Machine-learning estimates, not calculations

Compound, Space group, Case, Functional, Result
HfO2, Pca21, Mn on Hf's site next to Ta on Hf's site, ML-HSE06, Eb (positive = bound) for EF = Ev + Eg/2 0.5 eV
monoclinic ZrO₂, "P2₁/c, No. 14", defect pair of a substitutional B impurity at the Zr site and a substitutional La impurity at the Zr site, ML-HSE06, Eb (positive = bound) for (B_Zr–La_Zr)′′ from B_Zr′ + La_Zr′ 0.65 eV
3C-SiC, F-43m, Be on Si's site next to Ge on C's site, estimated HSE06, "Eb (positive = bound) for n-type limit, EF = Ec 0.57 eV"
bixbyite In₂O₃, -, defect pair of a substitutional Mo impurity at the In site and a substitutional Sc impurity at the In site, ML-estimated HSE06, Eb (positive = bound) for EF = Ev + Eg/2 0.15 eV
monoclinic Ga₂O₃, -, defect pair of a substitutional Si impurity at the Ga site and a substitutional Ta impurity at the Ga site, ML-estimated HSE06, Eb (positive = bound) for neutral pair from neutral constituents 0.02 eV
ZrHfO₄, "Pc, No. 7", "defect pair of a substitutional N impurity at the O site and a substitutional P impurity at the O site, alloy in an ordered configuration", ML-estimated HSE06, Eb (positive = bound) for neutral pair from neutral constituents 2.19 eV
zinc-blende GaSb, -, defect pair of a substitutional B impurity at the Ga site and a vacancy on the Ga sublattice, surrogate HSE06, Eb (positive = bound) for (B_Ga–V_Ga)× from B_Ga× + V_Ga′ + h⁺ 0.08 eV
θ-Al2O3, C2/m, Sc on Al's site next to Zn on Al's site, ML-estimated HSE06, Eb (positive = bound) for (Sc_Al–Zn_Al)• from Sc_Al× + Zn_Al• 0.1 eV
zinc-blende GaAs, -, defect pair of a substitutional Hf impurity at the Ga site and a substitutional Te impurity at the As site, ML-predicted HSE06, Eb (positive = bound) for EF = Ev + Eg/2 -0.36 eV
diamond cubic Si, Fd-3m, interstitial Cl next to interstitial F, surrogate HSE06, Eb (positive = bound) for EF = Ev + Eg/2 0.87 eV
3C-GaP, -, defect pair of a substitutional Te impurity at the P site and Li at an interstitial site, ML-estimated HSE06, Eb (positive = bound) for neutral pair from neutral constituents -0.2 eV
hexagonal GaN, -, defect pair of a substitutional Ta impurity at the Ga site and Na at an interstitial site, surrogate HSE06, Eb (positive = bound) for (Ta_Ga–Naᵢ)• from Ta_Ga× + Naᵢ• 0.28 eV
MgO, Fm-3m, S on O's site next to S on O's site, ML-HSE06, Eb (positive = bound) for (S_O–S_O)••• from S_O• + S_O•• 1.22 eV
wurtzite AlN, -, defect pair of a substitutional As impurity at the N site and a substitutional Zn impurity at the Al site, ML-predicted HSE06, Eb (positive = bound) for (As_N–Zn_Al)′ from As_N× + Zn_Al′ 0.24 eV
zinc-blende ZnS, "F-43m, No. 216", defect pair of a substitutional Cl impurity at the S site and Co at an interstitial site, ML-HSE06, Eb (positive = bound) for EF = Ev + Eg/2 -0.39 eV
diamond (C), -, defect pair of Li at a substitutional site and F at an interstitial site, estimated HSE06, Eb (positive = bound) for (Li_C–Fᵢ)′′ from Li_C′ + Fᵢ′ 1.86 eV
rutile SnO₂, "P4₂/mnm, No. 136", defect pair of a substitutional C impurity at the O site and Be at an interstitial site, surrogate HSE06, Eb (positive = bound) for (C_O–Beᵢ)• from C_O′ + Beᵢ•• 1.45 eV
rhombohedral AlLaO₃, "R-3c, No. 167", defect pair of a substitutional Mg impurity at the Al site and a substitutional Na impurity at the La site, ML-predicted HSE06, Eb (positive = bound) for (Mg_Al–Na_La)′ from Mg_Al′ + Na_La× 0.51 eV
cuprite Cu₂O, -, defect pair of a substitutional Lu impurity at the Cu site and a substitutional Mo impurity at the Cu site, estimated HSE06, Eb (positive = bound) for neutral pair from neutral constituents -0.03 eV
diamond-cubic Ge, Fd-3m, Sb on Ge's site next to interstitial Na, surrogate HSE06, Eb (positive = bound) for (Sb_Ge–Naᵢ)•• from Sb_Ge• + Naᵢ• -0.29 eV
α-quartz SiO2, P3221, Ge on Si's site next to interstitial C, ML-estimated HSE06, Eb (positive = bound) for neutral pair from neutral constituents 0.55 eV
ZnGaInO₄, "P2/m, No. 10", "defect pair of a substitutional As impurity at the In site and a substitutional P impurity at the Zn site, alloy in an ordered configuration", ML-HSE06, Eb (positive = bound) for (As_In–P_Zn)••• from As_In•• + P_Zn• 0.01 eV
B4 ZnO, -, defect pair of a substitutional B impurity at the Zn site and a substitutional Sb impurity at the Zn site, ML-HSE06, Eb (positive = bound) for (B_Zn–Sb_Zn)••• from B_Zn• + Sb_Zn•• -0.49 eV